According to ML-r2SCAN+rVV10 with HSE06 band edges, Fd-3m Ge(110) covered by Fm-3m CaS(100) has a valence band offset Ev(CaS) − Ev(Ge) of -2.2 eV. At the ML-r2SCAN+rVV10 with HSE06 band edges level, C2/c Ta2O5(100) on F-43m BP(111)A, fit 2 shows a valence band offset Ev(Ta2O5) − Ev(BP) of -3.3 eV. According to ML-r2SCAN+rVV10 with HSE06 band edges, I-42d CuInS2(110) covered by C2/m Al2O3(100) has a valence band offset Ev(Al2O3) − Ev(CuInS2) of -2.5 eV. According to ML-r2SCAN+rVV10 with HSE06 band edges, I-42d CuGaSe2(110) covered by Pm-3m TlCl(110), fit 2 has a valence band offset Ev(TlCl) − Ev(CuGaSe2) of -1.6 eV. According to ML-r2SCAN+rVV10 with HSE06 band edges, P42/mnm ZnF2(100) covered by R-3m TlErS2(0001) (remark: 4f levels left out) has a valence band offset Ev(TlErS2) − Ev(ZnF2) of 5.6 eV. At the ML-r2SCAN+rVV10 with HSE06 band edges level, Fm-3m SrF2(111) covered by Pnma Ca3SiO(110) shows a valence band offset Ev(Ca3SiO) − Ev(SrF2) of 7.0 eV. At the ML-r2SCAN+rVV10 with HSE06 band edges level, R-3m CsICl2(11-20) on C2/c SnNb2O6(11-1) shows a valence band offset Ev(CsICl2) − Ev(SnNb2O6) of -0.6 eV. According to ML-r2SCAN+rVV10 with HSE06 band edges, I4/mmm Bi2O2Se(103) covered by P-62m NaO(10-10) has a valence band offset Ev(NaO) − Ev(Bi2O2Se) of -0.8 eV. At the ML-r2SCAN+rVV10 with HSE06 band edges level, Pm-3m BaZrO3(100) covered by P42/mnm MgF2(100) shows a valence band offset Ev(MgF2) − Ev(BaZrO3) of -3.4 eV. At the ML-r2SCAN+rVV10 with HSE06 band edges level, I-42d CuGaS2(110) covered by P-3m1 MgCl2(0001) shows a valence band offset Ev(MgCl2) − Ev(CuGaS2) of -3.0 eV. According to ML-r2SCAN+rVV10 with HSE06 band edges, Pm-3m BaSnO3(100) covered by P42/nmc ZrO2(100), fit 2 has a valence band offset Ev(ZrO2) − Ev(BaSnO3) of -0.3 eV. At the ML-r2SCAN+rVV10 with HSE06 band edges level, P63mc BeO(11-20) covered by Fm-3m Mg2Ge(110) shows a valence band offset Ev(Mg2Ge) − Ev(BeO) of 5.2 eV. At the ML-r2SCAN+rVV10 with HSE06 band edges level, P63/mmc InGaO3(0001) covered by Fm-3m RbF(100), fit 2 shows a valence band offset Ev(RbF) − Ev(InGaO3) of -0.5 eV. According to ML-r2SCAN+rVV10 with HSE06 band edges, Fm-3m Xe(100) covered by Fm-3m SrSe(100) has a valence band offset Ev(SrSe) − Ev(Xe) of 3.5 eV. At the ML-r2SCAN+rVV10 with HSE06 band edges level, P4/nmm Ba2OTe(001) covered by Fm-3m GeTe(100) shows a valence band offset Ev(GeTe) − Ev(Ba2OTe) of 1.3 eV. At the ML-r2SCAN+rVV10 with HSE06 band edges level, Fm-3m MgS(100) covered by F-43m InP(100) shows a valence band offset Ev(InP) − Ev(MgS) of 1.4 eV. According to ML-r2SCAN+rVV10 with HSE06 band edges, Pnma GeS(001) covered by R-3m SrCN2(01-12) has a valence band offset Ev(SrCN2) − Ev(GeS) of -1.1 eV. According to ML-r2SCAN+rVV10 with HSE06 band edges, Pnma BaSi2O5(100) covered by P-62m CaAgP(10-10) has a valence band offset Ev(CaAgP) − Ev(BaSi2O5) of 5.5 eV. At the ML-r2SCAN+rVV10 with HSE06 band edges level, Pbam Bi2Al4O9(001) on I-42d AgInS2(101) shows a valence band offset Ev(Bi2Al4O9) − Ev(AgInS2) of -1.2 eV. At the ML-r2SCAN+rVV10 with HSE06 band edges level, Cc Cu2SiSe3(010) covered by Pnma CaTiO3(100) shows a valence band offset Ev(CaTiO3) − Ev(Cu2SiSe3) of -3.4 eV. At the ML-r2SCAN+rVV10 with HSE06 band edges level, F-43m ZnSe(100) on P63mc CuI(0001)A shows a valence band offset Ev(ZnSe) − Ev(CuI) of -0.7 eV. At the ML-r2SCAN+rVV10 with HSE06 band edges level, C2/c BiVO4(010) covered by Fd-3m C(110) shows a valence band offset Ev(C) − Ev(BiVO4) of 1.0 eV. According to ML-r2SCAN+rVV10 with HSE06 band edges, P3121 Te(10-10) covered by Cmc21 HfGeTe4(010) has a valence band offset Ev(HfGeTe4) − Ev(Te) of 0.0 eV. According to ML-r2SCAN+rVV10 with HSE06 band edges, Pmc21 InGaN2(010) [wurtzite (10-10)] covered by P4/nmm TmOI(001) (remark: 4f levels left out) has a valence band offset Ev(TmOI) − Ev(InGaN2) of -1.3 eV.